Output of a DFT surrogate for known or invented materials

amorphous Ge₁₃As₄₀Se₄₇; ML-r²SCAN+rVV10 (remark: a learned potential made the glass); modulus of elasticity: 17.9 GPa
amorphous Si₀.₇₆B₀.₂₄O₀.₆₁₂N₀.₈₄₅; ML-r²SCAN+rVV10 (remark: a learned potential made the glass); modulus of elasticity: 157 GPa